# Approximate values from a learned model for possibly hypothetical materials (not first-principles results)

a-B0.8Sc0.2O1.5/InGaAs2 interface
functional: ML-r2SCAN with hybrid band edges
remark: a learned potential made the glass; this method failed a lab check
electron barrier: 4.44 eV

a-Hf0.6Ti0.4O1.45N0.36/GaN interface
functional: ML-r2SCAN with hybrid band edges
remark: a learned potential made the glass; this method failed a lab check
electron barrier: 0.68 eV

amorphous Sr0.5Ta0.5O1.5N0.17 on Si
functional: ML-r2SCAN with hybrid band edges
remark: a learned potential made the glass; this method failed a lab check
electron barrier: 1.20 eV

amorphous Y0.6Si0.4O1.7 on monolayer WS2
functional: ML-r2SCAN with hybrid band edges, after melting in r2SCAN
remark: this method failed a lab check
electron barrier: 2.74 eV

amorphous Y0.7Si0.3O1.41N0.16 on Si3Ge
functional: ML-r2SCAN with hybrid band edges
remark: a learned potential made the glass; this method failed a lab check
electron barrier: 2.15 eV

amorphous Ti0.6Sc0.4O1.8 on GaN
functional: ML-r2SCAN with hybrid band edges
remark: a learned potential made the glass; this method failed a lab check
electron barrier: 0.90 eV

a-ZrO1.45N0.36/GaAs interface
functional: ML-r2SCAN with hybrid band edges
remark: a learned potential made the glass; this method failed a lab check
electron barrier: 1.06 eV

a-Si0.7Hf0.3O1.71N0.19/In2AsP interface
functional: ML-r2SCAN with hybrid band edges
remark: a learned potential made the glass; this method failed a lab check
electron barrier: 4.07 eV

a-ScO1.29N0.14/InGaAs2 interface
functional: ML-r2SCAN with hybrid band edges
remark: a learned potential made the glass; this method failed a lab check
electron barrier: 2.57 eV

amorphous Pr0.9Be0.1O1.45 on GaN
functional: ML-r2SCAN with hybrid band edges
remark: a learned potential made the glass; this method failed a lab check; 4f levels left out
electron barrier: 1.51 eV

amorphous HfZrO4 on monolayer WS2
functional: ML-r2SCAN with hybrid band edges
remark: a learned potential made the glass; this method failed a lab check
electron barrier: 1.63 eV

a-Sm0.7Ta0.3O1.54N0.17/GaN interface
functional: ML-r2SCAN with hybrid band edges
remark: a learned potential made the glass; this method failed a lab check; 4f levels left out
electron barrier: 1.47 eV

a-Dy0.7Ga0.3O0.91N0.39/4H-SiC interface
functional: ML-r2SCAN with hybrid band edges
remark: a learned potential made the glass; this method failed a lab check; 4f levels left out
electron barrier: -0.34 eV

amorphous In0.8Si0.2O1.6 on InGaAs2
functional: ML-r2SCAN with hybrid band edges
remark: a learned potential made the glass; this method failed a lab check
electron barrier: 0.15 eV

a-Hf0.7Ti0.3O2/4H-SiC interface
functional: ML-r2SCAN with hybrid band edges
remark: a learned potential made the glass; this method failed a lab check
electron barrier: 0.25 eV

a-Si0.8Hf0.2O2/InAs interface
functional: ML-r2SCAN with hybrid band edges
remark: a learned potential made the glass; this method failed a lab check
electron barrier: 4.91 eV

a-Ga0.6Y0.4O1.5/monolayer WS2 interface
functional: ML-r2SCAN with hybrid band edges
remark: a learned potential made the glass; this method failed a lab check
electron barrier: 1.24 eV

a-Sr0.8Lu0.2O0.8N0.2/4H-SiC interface
functional: ML-r2SCAN with hybrid band edges
remark: a learned potential made the glass; this method failed a lab check
electron barrier: -0.77 eV

a-Ta0.9Y0.1O2.4/GaN interface
functional: ML-r2SCAN with hybrid band edges
remark: a learned potential made the glass; this method failed a lab check
electron barrier: 1.33 eV

amorphous ErLaO3 on GaN
functional: ML-r2SCAN with hybrid band edges
remark: a learned potential made the glass; this method failed a lab check; 4f levels left out
electron barrier: 1.57 eV

a-Si3N4/SiGe interface
functional: ML-r2SCAN with hybrid band edges, after melting in r2SCAN
remark: this method failed a lab check
electron barrier: 1.94 eV

a-Sc0.9Al0.1O1.5/InAs interface
functional: ML-r2SCAN with hybrid band edges
remark: a learned potential made the glass; this method failed a lab check
electron barrier: 3.41 eV

a-Er0.7Al0.3O0.91N0.39/GaN interface
functional: ML-r2SCAN with hybrid band edges
remark: a learned potential made the glass; this method failed a lab check; 4f levels left out
electron barrier: 1.18 eV

a-Al2Hf2O7/InAs interface
functional: ML-r2SCAN with hybrid band edges
remark: a learned potential made the glass; this method failed a lab check
electron barrier: 3.62 eV

a-Lu0.7Sc0.3O1.5/4H-SiC interface
functional: ML-r2SCAN with hybrid band edges
remark: a learned potential made the glass; this method failed a lab check
electron barrier: 0.21 eV

a-P0.9Al0.1O2.4/GaN interface
functional: ML-r2SCAN with hybrid band edges
remark: a learned potential made the glass; this method failed a lab check
electron barrier: 4.87 eV

amorphous Sc2Ge2O7 on 4H-SiC
functional: ML-r2SCAN with hybrid band edges
remark: a learned potential made the glass; this method failed a lab check
electron barrier: 0.46 eV

a-Al0.9Be0.1Te1.24N0.14/GaN interface
functional: ML-r2SCAN with hybrid band edges
remark: a learned potential made the glass; this method failed a lab check
electron barrier: 1.43 eV

a-Al0.8Sc0.2O1.5/AlGaAs2 interface
functional: ML-r2SCAN with hybrid band edges
remark: a learned potential made the glass; this method failed a lab check
electron barrier: 1.56 eV

a-Nb0.7Ba0.3S2.05/SiGe interface
functional: ML-r2SCAN with hybrid band edges
remark: a learned potential made the glass; this method failed a lab check
electron barrier: 0.97 eV

a-Ca2La2O5/Ga2AsSb interface
functional: ML-r2SCAN with hybrid band edges
remark: a learned potential made the glass; this method failed a lab check
electron barrier: 2.22 eV

a-Al0.8Sc0.2O1.29N0.14/GaN interface
functional: ML-r2SCAN with hybrid band edges
remark: a learned potential made the glass; this method failed a lab check
electron barrier: 2.28 eV